Machine-learning estimates, not calculations

Q: What does ML-r2SCAN+rVV10 give for a film of orthorhombic RbO(011) on cubic K₂Se(111)?
A: The work of separation is 0.4 J m⁻².

Q: What does ML-r2SCAN+rVV10 give for a film of cubic Ge(111) on cubic Rb₂Te(111)?
A: The work of separation is 0.5 J m⁻².

Q: What does ML-r2SCAN+rVV10 give for P63/mmc La(0001) on C2/m Lu2Si2O7(110) (remark: this method failed a lab check: work of separation)?
A: The work of separation is 1.2 J m⁻².

Task: estimate the ML-r2SCAN+rVV10 result for a film of trigonal Ag₂F(011̄1) on rhombohedral double perovskite Ba₂BiSbO₆(101̄1) (remark: this method failed a lab check: work of separation).
Answer: work of separation 0.7 J m⁻²

Task: estimate the ML-r2SCAN+rVV10 result for Fm-3m ScSe(100) on Fm-3m PaAs(100).
Answer: work of separation 0.9 J m⁻²

Task: estimate the ML-r2SCAN+rVV10 result for Fm-3m Au(111) on F-43m InAs(100) (remark: this method failed a lab check: work of separation).
Answer: work of separation 1.2 J m⁻²

Task: estimate the ML-r2SCAN+rVV10 result for Fm-3m Ca(110) on P6322 Ni3N(0001).
Answer: work of separation 3.2 J m⁻²

Task: estimate the ML-r2SCAN+rVV10 result for a film of orthorhombic BiTi₈O₇(010) on orthorhombic perovskite BaTiO₃(100) (remark: this method failed a lab check: work of separation).
Answer: work of separation 1.3 J m⁻²

Q: What does ML-r2SCAN+rVV10 give for P63/mmc Be(0001) on Fd-3m HfMo2(100)?
A: The work of separation is 3.8 J m⁻².

Task: estimate the ML-r2SCAN+rVV10 result for a film of hexagonal Ta₃AlC₂(0001) on hexagonal Ru(101̄0).
Answer: work of separation 6.2 J m⁻²

Q: What does ML-r2SCAN+rVV10 give for Fm-3m Pt(111) on I4/mcm Hf2Ge(112)?
A: The work of separation is 5.9 J m⁻².

Q: What does ML-r2SCAN+rVV10 give for a film of rutile-type RuO₂(100) on monoclinic Ga₄GeO₈(001) (remark: this method failed a lab check: work of separation)?
A: The work of separation is 1.5 J m⁻².